Values estimated by a neural network for real and hypothetical materials.

Calculations on Th4Te5 [I4/m] with ML-r2SCAN+rVV10 yield a shear-wave speed c<sub>s</sub> of 1.71 km/s.
With ML-r2SCAN, we obtain for V<sub>6</sub>ScAl [Pm-3] a shear-wave speed c<sub>s</sub> of 3.09 km/s.
Calculations on Tl<sub>2</sub>ZnGeTeSe<sub>3</sub> [Cm] with ML-r2SCAN yield a shear-wave speed c<sub>s</sub> of 1.38 km/s.
Calculations on Y<sub>3</sub>PdNi<sub>2</sub>Al<sub>3</sub> [P-62m] with ML-r2SCAN yield a shear-wave speed c<sub>s</sub> of 2.43 km/s.
Calculations on Mg<sub>6</sub>In<sub>2</sub>CoMo<sub>6</sub>Rh [P4mm] with ML-r2SCAN yield a shear-wave speed c<sub>s</sub> of 2.95 km/s.
Calculations on S2Pd3AgSi4 [P-4m2] with ML-r2SCAN yield a shear-wave speed c<sub>s</sub> of 2.35 km/s.
With ML-r2SCAN, we obtain for Ca<sub>2</sub>LaMg<sub>9</sub> [R-3m] a shear-wave speed c<sub>s</sub> of 3.14 km/s.
With ML-r2SCAN, we obtain for LaCe5Si7 [I4/m] a shear-wave speed c<sub>s</sub> of 2.83 km/s.